Surrogate-model predictions

{"formula": "4H-SiC", "case": "pair made of a substitutional Mg impurity at the Si site and a substitutional Te impurity at the C site", "xc": "ML-estimated HSE06 hybrid DFT", "binding energy (EF = Ev + Eg/2, energy cost of separating the pair) [eV]": 2.63}
{"formula": "wurtzite AlN", "sg": "P63mc", "case": "Li on Al's site next to interstitial Al", "xc": "estimated HSE06 hybrid DFT", "binding energy (p-type limit, EF = Ev, energy cost of separating the pair) [eV]": 2.56}
{"formula": "α-Al₂O₃", "sg": "R3̄c, no. 167", "case": "pair made of a substitutional Nb impurity at the Al site and a substitutional Ni impurity at the Al site", "xc": "surrogate HSE06 hybrid DFT", "binding energy (Nb_{Al}⁺ + Ni_{Al}⁻ ⇌ (Nb_{Al}-Ni_{Al})⁰, energy cost of separating the pair) [eV]": 0.76}
{"formula": "HfO₂", "sg": "Pca2₁, no. 29", "case": "pair made of a substitutional Se impurity at the O site and a H interstitial defect", "xc": "ML-estimated HSE06 hybrid DFT", "binding energy (n-type limit, EF = Ec, energy cost of separating the pair) [eV]": 0.49}
{"formula": "CuAu-I ordered In₀.₅Ga₀.₅As", "case": "pair made of a substitutional Mg impurity at the In site and a H interstitial defect, ordered alloy", "xc": "ML-HSE06 hybrid DFT", "binding energy (Mg_{In}⁻ + Hᵢ⁺ ⇌ (Mg_{In}-Hᵢ)⁰, energy cost of separating the pair) [eV]": 0.54}
{"formula": "monoclinic ZrO₂", "case": "pair made of a substitutional Se impurity at the O site and a C interstitial defect", "xc": "ML-HSE06 hybrid DFT", "binding energy (EF = Ev + Eg/2, energy cost of separating the pair) [eV]": 0.61}
{"formula": "cubic Y₂O₃", "sg": "Ia3̄, no. 206", "case": "pair made of a substitutional P impurity at the O site and a Mn interstitial defect", "xc": "estimated HSE06 hybrid DFT", "binding energy (P_{O}²⁺ + Mnᵢ²⁺ ⇌ (P_{O}-Mnᵢ)⁴⁺, energy cost of separating the pair) [eV]": 0.19}
{"formula": "alpha-quartz SiO₂", "sg": "P3₂21, no. 154", "case": "pair made of a substitutional C impurity at the O site and an O interstitial", "xc": "ML-estimated HSE06 hybrid DFT", "binding energy (neutral defects, energy cost of separating the pair) [eV]": 4.55}
{"formula": "ZnSe", "case": "pair made of a substitutional Ge impurity at the Zn site and antisite Se on the Zn sublattice", "xc": "surrogate HSE06 hybrid DFT", "binding energy (Ge_{Zn}⁰ + Se_{Zn}⁰ ⇌ (Ge_{Zn}-Se_{Zn})⁰, energy cost of separating the pair) [eV]": 0.58}
{"formula": "GaN", "case": "pair made of a substitutional Cd impurity at the Ga site and a substitutional Ta impurity at the Ga site", "xc": "ML-predicted HSE06 hybrid DFT", "binding energy (Cd_{Ga}⁻ + Ta_{Ga}⁺ ⇌ (Cd_{Ga}-Ta_{Ga})⁰, energy cost of separating the pair) [eV]": 0.69}
{"formula": "ordered Hf₀.₅Zr₀.₅O₂", "sg": "Pc, no. 7", "case": "pair made of a substitutional Mg impurity at the Hf site and an O interstitial, ordered alloy", "xc": "surrogate HSE06 hybrid DFT", "binding energy (Mg_{Hf}²⁻ + Oᵢ⁰ ⇌ (Mg_{Hf}-Oᵢ)²⁻, energy cost of separating the pair) [eV]": 0.51}
{"formula": "beta-Si₃N₄", "case": "pair made of a substitutional Hf impurity at the Si site and a missing N atom", "xc": "ML-predicted HSE06 hybrid DFT", "binding energy (Hf_{Si}⁰ + v_{N}⁺ ⇌ (Hf_{Si}-v_{N})⁺, energy cost of separating the pair) [eV]": 1.27}
{"formula": "fluorite CaF₂", "case": "pair made of a substitutional Na impurity at the Ca site and a N interstitial defect", "xc": "estimated HSE06 hybrid DFT", "binding energy (Na_{Ca}⁻ + Nᵢ²⁺ ⇌ (Na_{Ca}-Nᵢ)⁺, energy cost of separating the pair) [eV]": 1.54}
{"formula": "wurtzite ZnO", "sg": "P63mc", "case": "As on Zn's site next to interstitial Ni", "xc": "ML-HSE06 hybrid DFT", "binding energy (EF = Ev + Eg/2, energy cost of separating the pair) [eV]": -0.37}
{"formula": "InP", "case": "pair made of a substitutional Cl impurity at the P site and a Cu interstitial defect", "xc": "ML-HSE06 hybrid DFT", "binding energy (p-type limit, EF = Ev, energy cost of separating the pair) [eV]": -0.62}
{"formula": "GaAs", "case": "pair made of a substitutional O impurity at the As site and a substitutional Ti impurity at the Ga site", "xc": "estimated HSE06 hybrid DFT", "binding energy (O_{As}⁰ + Ti_{Ga}⁰ ⇌ (O_{As}-Ti_{Ga})⁰, energy cost of separating the pair) [eV]": 0.94}
{"formula": "rhombohedral perovskite LaAlO₃", "case": "pair made of a substitutional Ca impurity at the Al site and a substitutional W impurity at the Al site", "xc": "surrogate HSE06 hybrid DFT", "binding energy (Ca_{Al}⁻ + W_{Al}⁻ ⇌ (Ca_{Al}-W_{Al})²⁻, energy cost of separating the pair) [eV]": -0.04}
{"formula": "alpha-quartz GeO₂", "case": "pair made of a missing O atom and a Mn interstitial defect", "xc": "estimated HSE06 hybrid DFT", "binding energy (v_{O}⁰ + Mnᵢ⁻ ⇌ (v_{O}-Mnᵢ)⁻, energy cost of separating the pair) [eV]": 0.79}
{"formula": "2H-WSe₂", "case": "pair made of a substitutional Ba impurity at the W site and a substitutional Re impurity at the W site", "xc": "estimated HSE06 hybrid DFT", "binding energy (EF = Ev + Eg/2, energy cost of separating the pair) [eV]": 0.96}
{"formula": "Si", "case": "pair made of a substitutional P atom and a Cu interstitial defect", "xc": "estimated HSE06 hybrid DFT", "binding energy (P_{Si}⁺ + Cuᵢ⁺ ⇌ (P_{Si}-Cuᵢ)²⁺, energy cost of separating the pair) [eV]": -0.46}
{"formula": "C", "sg": "Fd3̄m, no. 227", "case": "pair made of a substitutional Ge atom and a substitutional Se atom", "xc": "ML-HSE06 hybrid DFT", "binding energy (Ge_{C}⁰ + Se_{C}⁺ ⇌ (Ge_{C}-Se_{C})⁺, energy cost of separating the pair) [eV]": -0.95}
{"formula": "zinc-blende CdTe", "sg": "F-43m", "case": "Mo on Cd's site next to Sb on Cd's site", "xc": "ML-predicted HSE06 hybrid DFT", "binding energy (p-type limit, EF = Ev, energy cost of separating the pair) [eV]": -0.18}
{"formula": "GaSb", "case": "pair made of a substitutional Li impurity at the Ga site and a substitutional O impurity at the Sb site", "xc": "ML-HSE06 hybrid DFT", "binding energy (Li_{Ga}²⁻ + O_{Sb}⁺ ⇌ (Li_{Ga}-O_{Sb})⁻, energy cost of separating the pair) [eV]": 1.44}
{"formula": "cubic BAs", "sg": "F4̄3m, no. 216", "case": "pair made of a substitutional F impurity at the As site and a Na interstitial defect", "xc": "ML-predicted HSE06 hybrid DFT", "binding energy (F_{As}⁺ + Naᵢ⁺ ⇌ (F_{As}-Naᵢ)²⁺, energy cost of separating the pair) [eV]": 0.12}